Neural-network predictions (not first-principles results)

ML-r²SCAN+rVV10 run on amorphous (Ta2O5)0.281(La2O3)0.281(CaO)0.438 (remark: a learned potential made the glass) finished: modulus of elasticity in tension = 82 GPa
ML-r²SCAN+rVV10 run on amorphous Ge25Te31S44 (remark: a learned potential made the glass) finished: modulus of elasticity in tension = 17.4 GPa
ML-r²SCAN+rVV10 run on melt-quenched amorphous 50.8ZrO2·36.2HfO2·13Y2O3 (remark: a learned potential made the glass) finished: modulus of elasticity in tension = 137 GPa
ML-r²SCAN+rVV10 run on amorphous Ge32Se49Te19 (remark: a learned potential made the glass) finished: modulus of elasticity in tension = 17.6 GPa
ML-r²SCAN+rVV10 run on amorphous W63Nb22Ba15 oxide (remark: a learned potential made the glass) finished: modulus of elasticity in tension = 35.9 GPa
ML-r²SCAN+rVV10 run on amorphous (Y2O3)0.63(Ta2O5)0.35(Al2O3)0.02 (remark: a learned potential made the glass) finished: modulus of elasticity in tension = 111 GPa
ML-r²SCAN+rVV10 run on amorphous W0.95Ba0.05O2.41N0.33 (remark: a learned potential made the glass) finished: modulus of elasticity in tension = 48.3 GPa
ML-r²SCAN+rVV10 run on amorphous As67Se33 (at.%) (remark: a learned potential made the glass) finished: modulus of elasticity in tension = 19.3 GPa